Calculated results with some random noise added

[approximate HSE06] monoclinic hafnium(IV) oxide [P2_1/c, no. 14], hafnium vacancy (remark: the host may rearrange around v_Hf(-1); v_Hf(-4) may not be converged): transition level above valence band (-1/-4) = 2.4 eV
[approximate HSE06] corundum (aluminum(III) oxide), complex of a substitutional carbon impurity at the oxygen site and a substitutional lanthanum impurity at the aluminum site (remark: C_O–La_Al(+6) may not be converged; C_O–La_Al(+4) may not be converged; the host may rearrange around C_O–La_Al(+4); the host may rearrange around C_O–La_Al(+6)): transition level above valence band (+6/+4) = 1.06 eV
[approximate HSE06] 4H-carborundum, complex of a substitutional beryllium impurity at the silicon site and a substitutional scandium impurity at the silicon site (remark: Be_Si–Sc_Si(+1) can rearrange into a lower defect; Be_Si–Sc_Si can rearrange into a lower defect): transition level above valence band (+1/0) = 0.04 eV